Predictions of a model fitted to DFT for materials that may not exist:

ML-DD-RSH-CAM run on BaMgMo2O8 in P-3m1, O vacancy (remark: further charges may be stable) finished: (0/-1) acceptor level above the valence band = 6.9 eV
ML-r2SCAN with HSE06 band edges run on monoclinic Ge7Si9 in #6, Fe replacing Ge (remark: further charges may be stable) finished: (0/-1) acceptor level above the valence band = 0.5 eV